AlGaHo in P-62m, No. 189
functional: ML-r2SCAN
bulk modulus −V(∂P/∂V): 83 GPa

NbPtGe in P-62m
functional: ML-r2SCAN
bulk modulus −V(∂P/∂V): 207 GPa

scandium chromate in R3, No. 146
functional: ML-r2SCAN
bulk modulus −V(∂P/∂V): 25 GPa

Mg2SrCa2 in Cmcm, No. 63
functional: ML-r2SCAN
bulk modulus −V(∂P/∂V): 20 GPa

Al4BaLa3 in P4/mmm, No. 123
functional: ML-r2SCAN
bulk modulus −V(∂P/∂V): 43 GPa

Tc2Ta in P63/mmc, No. 194
functional: ML-r2SCAN
bulk modulus −V(∂P/∂V): 274 GPa

OsC in P-6m2, No. 187
functional: ML-r2SCAN
bulk modulus −V(∂P/∂V): 329 GPa

CoLaSbAs3O7 in Ama2, No. 40
functional: ML-r2SCAN
bulk modulus −V(∂P/∂V): 51 GPa